A fitted model's guesses for possibly hypothetical materials (not simulated directly).

ML-r2SCAN+rVV10 predicts that C(110) (Fd$\bar{3}$m) covered by CrO$_2$(110) (P4$_2$/mnm), coincidence cell 2 (remark: this method failed a lab check) has a work of interfacial separation of 2.62 J m-2. ML-r2SCAN+rVV10 gives Fm-3m LiCl(100) on F-43m AlSb(110) (remark: this method failed a lab check) a work of interfacial separation of 0.17 J m-2. ML-r2SCAN+rVV10 gives TiAl$_3$(001) (I4/mmm) covered by LaSeF(10$\bar{1}$0) (P6$_3$/mmc) (remark: this method failed a lab check) a work of interfacial separation of 1.09 J m-2. ML-r2SCAN+rVV10 predicts that CaS(100) (Fm$\bar{3}$m) covered by ScGe(111) (Cmcm) (remark: this method failed a lab check) has a work of interfacial separation of 0.66 J m-2. ML-r2SCAN+rVV10 predicts that Fm-3m NbN(100) on I4/mmm Ca4As2O(001) (remark: this method failed a lab check) has a work of interfacial separation of 0.95 J m-2. ML-r2SCAN+rVV10 gives HfSiO$_4$(110) (I4$_1$/amd) covered by LuMg(100) (Pm$\bar{3}$m) (remark: this method failed a lab check) a work of interfacial separation of 1.69 J m-2. ML-r2SCAN+rVV10 gives AgAuF$_4$(100) (I4/mcm) covered by SrBi$_2$O$_4$(100) (C2/m) (remark: this method failed a lab check) a work of interfacial separation of 0.43 J m-2. ML-r2SCAN+rVV10 gives Fd-3m ZnFe2O4(100) on Fm-3m TiC(100), fit 2 (remark: this method failed a lab check) a work of interfacial separation of 2.17 J m-2.